Machine-learning estimates for real and hypothetical materials (not calculations).

Calculations on the cubic LiCl(100)/SiO2(110) (I-42d) interface with ML-r²SCAN+rVV10 (remark: this method failed a lab check) yield a separation work of 1.09 J m⁻².
Calculations on the rhombohedral Bi2Se3(0001)/cubic TaN(100) interface, coincidence cell 2 with ML-r²SCAN+rVV10 (remark: this method failed a lab check) yield a separation work of 1.02 J m⁻².
Calculations on the tetragonal BiOCl(001)/monoclinic ScTaO4(010) interface with ML-r²SCAN+rVV10 (remark: this method failed a lab check) yield a separation work of 0.42 J m⁻².
With ML-r²SCAN+rVV10, we obtain for the cubic Rb2O(100)/pyrite-type RuTe2(100) interface (remark: this method failed a lab check) a separation work of 0.51 J m⁻².